Machine-learning estimates for known or invented materials (not first-principles results):

Al2SbAs [I-42d] by ML-HSE06+D3 -> estimated least direct gap 1.9 eV
MgSiAsP [I212121] by ML-r²SCAN -> r2SCAN gap without the coupling 1.5 eV
(001)-oriented Ca2Pd(PSe4)2 surface [C2/m], from the bulk band edges by ML-r²SCAN -> electron affinity 4.9 eV
RbNaZrO3 [C2/c] by ML-r²SCAN -> density 4.2 g/cm³
Na3Ni(HfO3)(PO4) [P-1] by ML-r2SCAN+U -> volume 12 Å³/atom
Y3Ru2Au4 [C2/m] by ML-r²SCAN -> reflectance (650 nm) 58 %
Co2Mg2Sn [Cmmm] by ML-r²SCAN -> Poisson ratio 0.25
Sc16Fe4PdPt [Cmmm] by ML-r²SCAN -> Debye temperature 284 K
Hf14TaC8N3 [I-43m], neutral carbon vacancy by ML-r²SCAN -> change of the net moment by a vacancy 0.00 μB
MAX-phase V2GaC(0001)/hexagonal BeO(0001)A Schottky contact by ML-r2SCAN+rVV10 with HSE06 band edges (remark: this method failed a lab check) -> hole barrier 5.0 eV
YPt2Ni4Si4 [Immm] by ML-r²SCAN -> interband ε2 (1 eV) 28
HfGeO [Imm2] by ML-r²SCAN -> vibrational free energy (298 K) 1 meV/atom
CaZrCo2 [P4/mmm] by ML-r²SCAN -> interband ε2 (0.75 eV) 24
YBiHgO4 [C2/m] by ML-r²SCAN -> r2SCAN gap without the coupling 2.2 eV
Te2MoWO10 [Pm] by ML-r²SCAN -> largest longitudinal d 25 pC/N
MnAu7 [I4/mmm] by ML-r²SCAN -> largest atomic moment 4 μB